{"formula": "AgGe2BiTe4", "sg": "No. 82", "xc": "ML-HSE", "predicted band-gap energy [eV]": 0.6}
{"formula": "ScLaGeO5", "sg": "No. 12", "xc": "ML-PBE0", "predicted band-gap energy [eV]": 6.4}
{"formula": "PdHgCuAl", "sg": "No. 5", "xc": "ML-HSE", "predicted band-gap energy [eV]": 0.0}
{"formula": "Tl6TaO8", "sg": "I422", "xc": "ML-HSE", "predicted band-gap energy [eV]": 0.8}
{"formula": "MgIn2Se4", "sg": "R-3m", "xc": "ML-HSE", "predicted band-gap energy [eV]": 1.3}
{"formula": "MoLiO3", "sg": "No. 161", "xc": "ML-HSE", "predicted band-gap energy [eV]": 0.1}
{"formula": "C11H12N4", "sg": "P-1", "xc": "ML-HSE", "predicted band-gap energy [eV]": 3.8}
{"formula": "GeBi2S4", "sg": "No. 160", "xc": "ML-HSE", "predicted band-gap energy [eV]": 0.6}
{"formula": "Sc5CdTlO10", "sg": "No. 14", "xc": "ML-HSE", "predicted band-gap energy [eV]": 3.6}
{"formula": "Ag7Tb8LiRb8I40", "sg": "No. 15", "xc": "ML-HSE", "remark": "4f levels left out", "predicted band-gap energy [eV]": 3.4}
{"formula": "TlRbO2", "sg": "No. 122", "xc": "ML-HSEsol", "predicted band-gap energy [eV]": 1.9}
{"formula": "CoCr3Sr3SbO11", "sg": "No. 13", "xc": "ML-HSE", "predicted band-gap energy [eV]": 3.4}
{"formula": "Ta4CdBeO12", "sg": "No. 65", "xc": "ML-HSE", "predicted band-gap energy [eV]": 4.0}
{"formula": "Ti2ScLuN4", "sg": "No. 200", "xc": "ML-HSE", "predicted band-gap energy [eV]": 0.0}
{"formula": "BiHgSb", "sg": "No. 156", "xc": "ML-HSE", "predicted band-gap energy [eV]": 0.0}
{"formula": "Sr2CrMgO6", "sg": "No. 61", "xc": "ML-HSE", "predicted band-gap energy [eV]": 1.9}